These calculated values have been blurred a little, so none is exact.

Going by approximate r2SCAN, the migration barrier height along [0 0 1] for interstitial sodium diffusion in GeO₂ (P3₁21, α-quartz, +1 charge state) (remark: 1 of the search's elastic bands or relaxations gave no result, which could hide a lower path) should be about 0.4 eV.
With the approximate HSE06 functional, the barrier to long-range migration in three dimensions for interstitial platinum diffusion in MgO (Fm-3m, rock-salt, neutral) works out to 0.7 eV.
The barrier to long-range migration in three dimensions obtained with approximate r2SCAN for interstitial gallium diffusion in Cu₂O (Pn-3m, cuprite, +1 charge state) is 0.5 eV.
In the approximate HSE06 description of interstitial antimony diffusion in BN (P6₃/mmc, hexagonal, -1 charge state) (remark: The lowest form's or the saddle's largest moves, in the smaller cell and then in HSE06, add up to over 0.8 Å, so HSE06's value is less sure), the migration barrier in the (0 0 1) plane is about 0.28 eV.
If you need the migration barrier in the (1 0 0) plane for interstitial nitrogen diffusion in HfO₂ (P2₁/c, monoclinic, -3 charge state) (remark: The r2SCAN search in 96 sites also met a path whose top is at only about 1.3 eV), approximate HSE06 gives about 3.38 eV.
For interstitial copper diffusion in Si₂N₂O (Cmc2₁, orthorhombic, neutral, unpaired electrons: 1), the approximate r2SCAN migration barrier height along [0 0 1] is 0.01 eV.
Note that the approximate r2SCAN migration barrier in the (0 0 1) plane for interstitial lanthanum diffusion in MoS₂ (P6₃/mmc, bulk 2H, +3 charge state) (remark: r2SCAN's barrier changed by -0.38 eV from the smaller supercell to the larger, so it may not be converged in the cell's size) is about 1.82 eV.
Entry for Ge migration by the vacancy mechanism in BAs (F-43m, zinc-blende, on B's site, paired with a vacancy of B, charge -2): approximate r2SCAN barrier to long-range migration in three dimensions = 4.09 eV.
